# Neural-network predictions for known or invented materials (not simulated directly)

InIrMgTi (No. 216)
functional: ML-HSE06 hybrid DFT
estimated band gap: 1.2 eV

BeIrS2Sb (No. 29)
functional: ML-HSE06 hybrid DFT
estimated band gap: 2.2 eV

ZnAlAsS (R3m)
functional: ML-evGW0
estimated band gap: 2.8 eV

Mg5Sc2Zn5Te12 (P3m1)
functional: ML-HSE06 hybrid DFT
estimated band gap: 0.6 eV

BeCsH4Li (No. 11)
functional: ML-GW (G0W0 from HSE06)
estimated band gap: 7.4 eV

Br4S4Sb3Y (No. 6)
functional: ML-HSEsol
estimated band gap: 2.2 eV

Cl6Fr2GaK (No. 225)
functional: ML-HSE06 hybrid DFT
estimated band gap: 5.0 eV

V3InSb5 (P6/mmm)
functional: ML-HSE06 hybrid DFT
estimated band gap: 0.0 eV

AlSSi (No. 166)
functional: ML-HSE06 hybrid DFT
estimated band gap: 1.5 eV

Ag4F5Li (No. 29)
functional: ML-HSE06 hybrid DFT
estimated band gap: 1.7 eV

N4O3 (No. 62)
functional: ML-HSE06+D3
estimated band gap: 5.0 eV

Li2Na4O7Pd2 (No. 14)
functional: ML-HSE06 hybrid DFT
estimated band gap: 2.7 eV